Surrogate-model predictions for possibly hypothetical materials:

Calculations on the tetragonal Ti$_5$Se$_4$(100)/monoclinic SrAl$_4$O$_7$(001) interface with ML-r²SCAN+rVV10 with HSE06 band edges (remark: this method failed a lab check) yield an electron barrier of 1.36 eV.
Calculations on the Zr$_5$Ge$_3$–O-terminated diamond(001) interface with ML-r2SCAN yield an interface energy of -4.78 J/m².
Calculations on Ta$_{0.43}$Al$_{0.34}$Ti$_{0.23}$O$_{2.045}$ glass with ML-r²SCAN with HSE06's shift (remark: a learned potential made the glass; this method failed a lab check) yield a predicted Tauc gap of 4.40 eV.
Calculations on B in Ni at 900 K with ML-r2SCAN yield a free energy of segregation to grain boundaries of -1.58 eV.
Calculations on the (001) surface of SrCe3CN3 [I4/mmm] with ML-r2SCAN yield an adsorption energy of CO by r2SCAN of -1.74 eV.
With an ML model of a dielectric-dependent hybrid+SOC, we obtain for the β-In$_{0.5}$Ga$_{1.5}$O$_3$–β-AlIn$_{0.5}$Ga$_{0.5}$O$_3$ heterointerface grown on β-Al$_{0.5}$Ga$_{1.5}$O$_3$(001) (remark: this method failed a lab check) a hole barrier from the first layer into the second of 0.11 eV.
With ML-r2SCAN, we obtain for amorphous Ti82Ni18 oxide (remark: a learned potential made the glass) a static dielectric constant of 29.2.
Calculations on a neutral nitrogen-site vacancy (VN) in Zr$_3$MgCeN$_6$ [Cmc2$_1$, orthorhombic] (N-rich regime) with ML-r2SCAN yield a formation energy of 1.51 eV.